Approximate values from a learned model for materials that may not exist (not first-principles results)

According to ML-DFT-r2SCAN, orthorhombic lithium metaborate (space group Pna2$_1$) has a hole effective mass m$_h$* of 3.15 m_0.